Machine-learning estimates for possibly hypothetical materials (not first-principles results):

Calculations on CsCrP2Se7 in C2, No. 5 with ML-r2SCAN+rVV10 and HSE06 yield a single-crystal elastic constant C66 of 14 GPa. Calculations on Sc7Zr3N2 in Cmmm, No. 65 with ML-r2SCAN yield a single-crystal elastic constant C66 of 53 GPa. Calculations on CdGeAsP4 in Cc, No. 9 with ML-r2SCAN yield a single-crystal elastic constant C66 of 29 GPa. Calculations on Li3AtCl2 in Imm2 with ML-r2SCAN yield a single-crystal elastic constant C66 of 5 GPa.